According to ML-r2SCAN and r2SCAN+rVV10, Ca6AlP5 (space group P63/mcm) has an electronic permittivity of 6.98.

According to ML-HSE06, BaMoO$_{3}$F$_{2}$ (space group Pmmn) has an electronic permittivity of 3.11.

At the ML-HSE06 level, Gd$_{2}$SnSe$_{5}$ (space group Pbam) shows an electronic permittivity of 10.2.

According to ML-HSE06, Fr$_{2}$KNiF$_{6}$ (space group I4/mmm) has an electronic permittivity of 2.42.

At the ML-HSE06 level, RbTl(SeO$_{4}$)$_{2}$ (space group R32) shows an electronic permittivity of 2.86.

According to ML-HSE06, Sr4UON4 (space group I4/m) has an electronic permittivity of 5.38.

According to ML-HSE06, on the structure from r2SCAN+U, KMnP$_{4}$O$_{12}$ (space group C2/m) has an electronic permittivity of 2.45.

At the ML-HSE06, on the structure from r2SCAN+U level, NiCoP4O12 (space group C2) shows an electronic permittivity of 2.67.

According to ML-r2SCAN and r2SCAN+rVV10, Sn$_{3}$TeSe$_{2}$ (space group P3m1) has an electronic permittivity of 28.6.

According to ML-HSE06, Bi$_{17}$W$_{3}$O$_{34}$ (space group P1) has an electronic permittivity of 5.37.

At the ML-r2SCAN level, Rb$_{2}$Cr$_{2}$O$_{4}$·H$_{2}$O (space group C2/c) shows an electronic permittivity of 3.15.

According to ML-HSE06, caesium dichlorobromide (CsBrCl$_{2}$) (space group P3$_{2}$12) has an electronic permittivity of 3.07.